Estimated by a model fitted to DFT

{"compound": "4H-silicon carbide", "system": "Mg_Si-Na_i complex", "method": "ML-estimated HSE06 hybrid DFT", "remark": "shallow levels aren't counted", "E_c − ε(+/0) [eV]": 2.86}
{"compound": "GaP", "space_group": "F-43m", "system": "C migration by the interstitial mechanism, zinc-blende, charge -2", "method": "ML-r2SCAN meta-GGA", "migration barrier [eV]": 1.11}
{"compound": "wurtzite GaN", "space_group": "P63mc", "system": "Cl on N's site next to Te on N's site", "method": "ML-HSE06 hybrid DFT", "binding energy E_b for E_F at midgap (> 0 is attractive) [eV]": -0.69}
{"compound": "baddeleyite-type hafnium oxide", "system": "In_Hf-Y_Hf complex", "method": "ML-predicted HSE06 hybrid DFT", "remark": "shallow levels aren't counted", "ε(0/2-) − E_v [eV]": 1.13}
{"compound": "hafnium silicate", "space_group": "No. 141", "system": "Mn_Si-P_Si complex", "method": "ML-predicted HSE06 hybrid DFT", "binding energy E_b for E_F at the VBM (> 0 is attractive) [eV]": -1.14}
{"compound": "diamond-cubic Ge", "space_group": "Fd-3m", "system": "Cl on Ge's site next to P on Ge's site", "method": "surrogate HSE06 hybrid DFT", "binding energy E_b for Cl_Ge[+] + P_Ge[+] → (Cl_Ge-P_Ge)[2+] (> 0 is attractive) [eV]": 0.77}
{"compound": "c-indium oxide", "system": "Be_In-H_i complex", "method": "ML-HSE06 hybrid DFT", "binding energy E_b for neutral defects (> 0 is attractive) [eV]": 2.57}
{"compound": "tungsten diselenide", "space_group": "No. 194", "system": "chromium interstitial migration, bulk 2H, 3+ charge state", "method": "estimated r2SCAN meta-GGA", "migration barrier [eV]": 1.36}
{"compound": "ordered Hf0.5Zr0.5O2", "space_group": "No. 7", "system": "Ta_Zr-H_i complex, ordered alloy", "method": "surrogate HSE06 hybrid DFT", "binding energy E_b for Ta_Zr[2-] + H_i[-] → (Ta_Zr-H_i)[3-] (> 0 is attractive) [eV]": 0.41}
{"compound": "carbon", "space_group": "No. 227", "system": "scandium interstitial migration, diamond-cubic, 1+ charge state", "method": "ML-estimated HSE06 hybrid DFT", "migration barrier [eV]": 2.48}
{"compound": "tetragonal rutile tin dioxide", "system": "C_Sn-F_O complex", "method": "ML-HSE06 hybrid DFT", "remark": "shallow levels aren't counted", "ε(2+/+) − E_v [eV]": 0.25}
{"compound": "ZnTe", "space_group": "F-43m", "system": "H migration by the interstitial mechanism, zinc-blende, charge +1", "method": "ML-predicted r2SCAN meta-GGA", "migration barrier [eV]": 0.53}
{"compound": "wurtzite aluminum nitride", "space_group": "No. 186", "system": "Ge_Al-Co_i complex", "method": "estimated HSE06 hybrid DFT", "remark": "shallow levels aren't counted", "ε(0/-) − E_v [eV]": 4.95}
{"compound": "cubic Sc2O3", "space_group": "Ia-3", "system": "C on O's site next to La on Sc's site", "method": "surrogate HSE06 hybrid DFT", "remark": "shallow levels aren't counted", "ε(-/2-) − E_v [eV]": 3.71}
{"compound": "beta-silicon nitride", "space_group": "No. 176", "system": "Nb_Si-O_i complex", "method": "ML-HSE06 hybrid DFT", "remark": "shallow levels aren't counted", "ε(-/2-) − E_v [eV]": 4.62}
{"compound": "ZrO2", "space_group": "P42/nmc", "system": "Pt migration by the interstitial mechanism, tetragonal, charge +2", "method": "ML-predicted HSE06 hybrid DFT", "migration barrier [eV]": 2.29}